Predictions of a model fitted to DFT for real and hypothetical materials (not calculations).

We ran ML-r2SCAN meta-GGA on monoclinic Nb2O8TiZn [P2] and found that its optical dielectric constant is 5.6.
We ran ML-r2SCANh on tetragonal AlAs2Pr [P-42_1m] and found that its optical dielectric constant is 11.
We ran ML-r2SCAN meta-GGA on monoclinic C9H9CrNO7 [Cc] and found that its optical dielectric constant is 2.9.
We ran ML-B3LYP on Li5Al3Ga2Te10 [I-4] and found that its optical dielectric constant is 5.7.
We ran ML-r2SCAN meta-GGA on TlGa25SbAs25 [R3] and found that its optical dielectric constant is 12.
When orthorhombic H2LaLiO [Pnma] is calculated with ML-r2SCAN meta-GGA, the r2SCAN-calculated ε_inf is 4.8.
We ran ML-HSE06 hybrid DFT on rhombohedral CaO6SnY2 [R-3] and found that its optical dielectric constant is 3.5.
We ran ML-HSE06 hybrid DFT on CaHCl [P4/nmm] and found that its optical dielectric constant is 3.4.